Approximate values: calculated results with some random noise added.

Approximate DFT-r2SCAN formation energy ΔE_f per vacancy for V_Al-mediated Si_Al diffusion in fcc aluminum: about 0.6 eV.
For the interface between Sb and ZnTe (001) (remark: this method failed a lab check: a barrier's change between two contacts on one III–V crystal; this method failed a lab check: a barrier's change between two nitrides or other such compounds on Si or Ge), the p-type SBH expected from approximate r2SCAN with HSE06 band edges is 0.17 eV.
We consider the 2D heterostructure Bi2Te3/InSe, for which the approximate r2SCAN+rVV10 with HSE06 band edges conduction band offset ΔE_c (positive if lower in InSe) is about -0.57 eV.
Approximate DFT-HSE06 predicts the binding energy of the complex (Te_Sb (q = +1) + Zn_Ga (q = -1) → (Te_Sb-Zn_Ga) (q = 0), energy released on pairing) for the Te–Zn complex (Te_Sb–Zn_Ga) in cubic gallium antimonide to be about 0.66 eV.
In the case of a crystalline Ta/amorphous HfSiO4 gate stack, interfacial oxygen 7 nm⁻² (remark: a learned potential made the glass; doubtful), the p-type SBH from approximate r2SCAN with HSE06 band edges is 4.84 eV.
In the case of the Ga-doped a-Ti0.50(Si,Ge)0.50/Si0.5Ge0.5 contact (sample 13, dopant on Ge site 3 of the film, next to 5 Ti, 1 Ge and 1 Si), the dopant segregation energy referenced to the bulk from approximate HSE06 with spin–orbit coupling is -0.73 eV.
Approximate r2SCAN+rVV10 with HSE06 band edges valence band offset ΔE_v (positive if lower in CF) for the 2D heterostructure CF/Bi2Se3 (remark: this method failed a lab check: barrier for holes): 2.91 eV.
Next is the 1L WSSe (Se side down)/Tl (10-10) interface, where approximate r2SCAN+rVV10 puts the unrelaxed W_sep at about 0.4 J/m^2.
We consider the La–H complex (La_Al–H_i) in alpha-alumina, for which the approximate DFT-r2SCAN transition level ε(+1/−1) measured from the VBM is about 5.1 eV.
Based on approximate DFT-r2SCAN, the binding energy of the complex (Al_La (q = +1) + Si_La (q = +1) → (Al_La-Si_La) (q = +2), energy released on pairing) for the Al–Si complex (Al_La–Si_La) in hexagonal lanthanum oxide (P-3m1) is estimated at about -0.12 eV.
With the approximate DFT-r2SCAN functional, the energy of the lowest-lying structure found with net charge +1 and pair distance 4.51 Å, referenced to the closest pair for the Sc–vacancy complex (Sc_Ce–V_O) in fluorite ceria works out to about 0.45 eV.
The approximate r2SCAN with HSE06 band edges p-type SBH for Ta on CdTe(001) (remark: this method failed a lab check: a barrier's change between two contacts on one III–V crystal; this method failed a lab check: a barrier's change between two nitrides or other such compounds on Si or Ge) is about 0.7 eV.
